# Estimates from a network trained on simulations for known or invented materials (not simulated directly)

We ran ML-r²SCAN shifted to the HSE06 gap on H$_3$GaN$_2$ (Cc) and found that its E$_{onset}$ (direct absorption, α = 10/μm) is 5.69 eV.

We ran ML-r²SCAN+U and HSE06 on Ca$_2$NiTeO$_6$ (P2$_1$/c) and found that its wavenumber of the most intense infrared band is 504 cm-1.

We ran ML-r2SCAN on La2RhPt3Zn4 (Cmmm) and found that its ρ·λ is 18.4 ×10⁻¹⁶ Ω m².

We ran ML-r²SCAN+rVV10 on AgBiNpS$_4$ (Imma) and found that its average volume per atom is 25.6 Å3/atom.